Task: estimate the ML-DFT (r2SCAN) result for tetragonal Ir-Pd-Rh compound IrPd32Rh7 in I4/m.
Answer: imaginary dielectric function ε2 (interband only) at 3 eV 11.4

Task: estimate the ML-DFT (r2SCAN) result for hexagonal NbTi4N3 (niobium titanium nitride) in P63/mmc.
Answer: imaginary dielectric function ε2 (interband only) at 3 eV 12.0

Q: What does ML-DFT (r2SCAN) give for rhombohedral Ca2Pd4Si3Fe in R-3m?
A: The imaginary dielectric function ε2 (interband only) at 3 eV is 6.82.

Q: What does ML-DFT (r2SCAN) give for tetragonal Ru3Si (ruthenium silicide) in P4/mmm?
A: The imaginary dielectric function ε2 (interband only) at 3 eV is 22.5.